A fitted model's guesses for real and hypothetical materials (not calculations)

formula  space group  system  method  remark  result
Ta2Ni(101) [I4/mcm]/MgSe2(100) [Pa-3]  -  -  ML-r²SCAN+rVV10  this method failed a lab check  work of separation 3.41 J/m²
SrCu2SiSe4  P21, No. 4  evaluated at temperature T = 300 K  ML-r2SCAN  -  isotopically pure lattice thermal conductivity 0.75 W/(m K)
NaH2P3O9  P-1, No. 2  -  ML-r2SCAN  -  bulk modulus 26.1 GPa
Lu2InSn  Amm2, No. 38  -  ML-r2SCAN  -  estimated band gap 0.00 eV